# Output of a DFT surrogate for known or invented materials (not simulated directly)

With ML-HSE06, we obtain for Mg6N2Te3 (space group R-3c) a clamped-ion dielectric permittivity ε(∞) of 7.1.